Estimated by a model fitted to DFT

| compound | theory | remark | interfacial work of separation [J/m^2] |
|---|---|---|---|
| Pm-3m NbO(100) on Fm-3m Li2S(110) | estimated r2SCAN+rVV10 | this method failed a lab check: work of separation | 1.02 |
| Pnma PdGe(101) on Pnnm PtGe2(110) | estimated r2SCAN+rVV10 | - | 1.76 |
| P63/mmc Ti(0001) on Pnma TlF3(101) | estimated r2SCAN+rVV10 | this method failed a lab check: work of separation | 9.54 |
| monoclinic As2Se3 (010) on cubic CuI (110) | estimated r2SCAN+rVV10 | - | 0.33 |
| cubic ScAl3 (110) on cubic Li (111) | estimated r2SCAN+rVV10 | - | 1.78 |
| cubic NdHg (110) on cubic CoSi (110) | estimated r2SCAN+rVV10 | - | 2.5 |
| orthorhombic VB (001) on orthorhombic NiGe (011) | estimated r2SCAN+rVV10 | - | 3.16 |
| orthorhombic AuSn4 (010) on tetragonal TiAl (110) | estimated r2SCAN+rVV10 | - | 2.35 |
| HfSi2 (111) with a Rh (001) overlayer | estimated r2SCAN+rVV10 | this method has passed no lab check, and failed one on pairs that react | 5.12 |
| V2C (111) with an Au (001) overlayer | estimated r2SCAN+rVV10 | this method has passed no lab check, and failed one on pairs that react | 3.2 |
| hexagonal PtSb (10-11) on cubic PaIr3 (100) | estimated r2SCAN+rVV10 | - | 3.12 |
| Cmm2 V2MoO8(010) on Fd-3m Si(110) | estimated r2SCAN+rVV10 | - | 2.65 |
| cubic ZrRu (100) on cubic LaRh2 (111) | estimated r2SCAN+rVV10 | - | 3.16 |
| cubic PdSb2 (100) on cubic Sc3InN (110) | estimated r2SCAN+rVV10 | - | 2.23 |
| Fm-3m HgF2(111) on Pnma PbCl2(001) | estimated r2SCAN+rVV10 | - | 0.47 |
| hexagonal NbAu2 (10-10) on cubic ZrRu (111) | estimated r2SCAN+rVV10 | - | 4.49 |
| Pnma Nb2C(100) on Pm-3n W(100) | estimated r2SCAN+rVV10 | - | 5.78 |
| Pbam Ru5Si3(010) on Fm-3m ZrN(100) | estimated r2SCAN+rVV10 | - | 2.94 |
| hexagonal MgB2 (10-11) on tetragonal NaMgAs (101) | estimated r2SCAN+rVV10 | this method failed a lab check: work of separation | 0.81 |
| cubic ScN (100) on tetragonal ZnSb2O6 (100) | estimated r2SCAN+rVV10 | - | 1.37 |
| rhombohedral MgCO3 (10-14) on tetragonal Na2HgO2 (001) | estimated r2SCAN+rVV10 | - | 0.31 |
| hexagonal TaSi2 (10-10) on cubic K2Se (110) | estimated r2SCAN+rVV10 | this method failed a lab check: work of separation | 1.08 |
| CaTiO3 (100) with a TiAl (101) overlayer | estimated r2SCAN+rVV10 | this method failed a lab check: a work of adhesion's change between two substrates | 1.88 |
| cubic TmIn3 (100) on cubic ZrC (100) | estimated r2SCAN+rVV10 | - | 2.39 |